# Output of a DFT surrogate (not calculations)

O-terminated PtCoO2(0001) with a CuZn(110) overlayer was studied in ML-r2SCAN+rVV10 (remark: this method failed a lab check), where its work of separation equals 2.9 J/m². Ti-terminated CaTiO3(010) with a Mo(110) overlayer was studied in ML-r2SCAN+rVV10 (remark: this method failed a lab check), where its work of separation equals 2.2 J/m².